Neither calculated nor measured, every value below is a machine-learned model's estimate of what the named method would find. Some random noise has been added.

Note that the estimated hybrid DFT (HSE06) E<sub>b</sub> (neutral defects, isolated defects minus complex) for the H–La complex (H<sub>i</sub>–La<sub>Ge</sub>) in zincblende Si<sub>0.5</sub>Ge<sub>0.5</sub> (#216, ordered arrangement of the alloy atoms) is about 2.30 eV.
With estimated DFT (r2SCAN), the segregation energy per atom (most stable interface position minus a position inside the semiconductor) for Y5Ge3 on Si(100) with carbon occupying one Si site at the interface (remark: an idealized interface) is -1.0 eV.
When platinum at an interstitial site placed at the Lu-on-SiGe(110) interface (remark: an idealized interface) is treated with estimated DFT (r2SCAN), the best-site segregation energy is -2.9 eV.
Checked the estimated DFT (r2SCAN) work of separation after relaxation for a layer of Ni(111) on a substrate of RuO2(110) (rutile type) with silicon at a dose of 7.7e14 cm^-2 sandwiched between them (remark: not checked against measurements) and got 2.57 J/m^2.
The estimated DFT (r2SCAN) prediction for the segregation energy (minimum dopant energy over interface sites minus its energy within the semiconductor) of the Mn_i defect placed at the AgZn-on-Si(111) interface (remark: an idealized interface) is about -1.38 eV.
Estimated DFT (r2SCAN) | the IrSi/Si(110) heterointerface hosting a single titanium interstitial (remark: an idealized interface) | segregation energy per atom (most stable interface position minus a position inside the semiconductor) | -2.08 eV
When the (Cuᵢ–Re_Ge) defect complex in Ge is treated with estimated hybrid DFT (HSE06), the E_b (neutral defects, positive if bound) is 1.57 eV.
The table lists the estimated hybrid DFT (HSE06) complex binding energy for neutral pair from neutral constituents (positive means attraction) for Pt on C's site next to interstitial Pd in C (Fd-3m) as 3.8 eV.
Next is the scandium interstitial at the interface of Sc2Pt on Si(110) (remark: an idealized interface), where estimated DFT (r2SCAN) puts the interfacial dopant segregation energy at about -1.8 eV.
The estimated DFT (r2SCAN) value of the best-site segregation energy (interface minus semiconductor interior) for the Hf_i defect at the junction of NbAl3 (D022) and Si(100) (remark: an idealized interface) is -2.3 eV.
Applied to a film of RuAl(110) on Y-terminated YB2(11-21) (aluminium diboride type) with chlorine impurities at 8.4e14 cm⁻² at the interface (remark: not checked against measurements), estimated DFT (r2SCAN) gives the relaxed separation work as about 0.5 J/m^2.
